Estimated by a model fitted to DFT

Crystal  Space group  Case  Theory  Binding energy Eb (neutral defects, energy cost of separating the pair) [eV]
zinc-blende aluminium arsenide  -  defect pair of Hf replacing Al and the vanadium interstitial  estimated DFT-HSE06  0.72
InGaZnO4 (indium gallium zinc oxide)  #10  Nb_In-Re_Zn, ordered alloy  surrogate DFT-HSE06  -0.28